Predictions of a model fitted to DFT for known or invented materials (not simulated directly).

When PPt4Sb5 [R-3m] is calculated with ML-r2SCAN, from the Fermi surface, the average Drude plasma frequency is 5.3 eV.
We ran ML-r²SCAN on the (0001) surface of CsAsF6 [R-3] and found that its surface energy σ is 0.1 J/m^2.